Properties predicted by machine learning for known or invented materials:

Calculations on Zr$_8$TeS$_3$ (P$\bar{1}$, #2) with ML-DFT-r2SCAN yield an intensity reflection coefficient at 633 nm of 52.6 %.

Calculations on Mg$_4$FePtGe$_2$ (P$\bar{6}$m2, #187) with ML-DFT-r2SCAN yield an intensity reflection coefficient at 633 nm of 52.5 %.

Calculations on Ca2Ag3Al4Ge (P-4m2) with ML-DFT-r2SCAN yield an intensity reflection coefficient at 633 nm of 54.3 %.

Calculations on Cu$_2$MnO$_3$I (P4/nmm, #129) with ML-r2SCAN+U+rVV10 yield an intensity reflection coefficient at 633 nm of 16.6 %.

With ML-DFT-r2SCAN, we obtain for NiSnSb (P4/nmm, #129) an intensity reflection coefficient at 633 nm of 63.1 %.

With ML-DFT-r2SCAN, we obtain for ZrTi$_3$Ni$_2$ (C2/m, #12) an intensity reflection coefficient at 633 nm of 57.3 %.

Calculations on Ca$_4$Mg$_3$Cu$_2$ (C2/m, #12) with ML-DFT-r2SCAN yield an intensity reflection coefficient at 633 nm of 76.6 %.

Calculations on Sc$_2$MnGa (Fm$\bar{3}$m, #225) with ML-DFT-r2SCAN yield an intensity reflection coefficient at 633 nm of 42.6 %.

With ML-DFT-r2SCAN, we obtain for Ba$_5$Fe$_2$Au$_5$ (C2/m, #12) an intensity reflection coefficient at 633 nm of 51.5 %.

With ML-DFT-r2SCAN, we obtain for AgCu$_6$Zn$_2$ (C2/m, #12) an intensity reflection coefficient at 633 nm of 92.4 %.

With ML-DFT-r2SCAN, we obtain for Zr$_2$YN$_2$ (C2/m, #12) an intensity reflection coefficient at 633 nm of 45.8 %.

With ML-DFT-r2SCAN, we obtain for Ca$_6$MgPd (I4/mmm, #139) an intensity reflection coefficient at 633 nm of 77.7 %.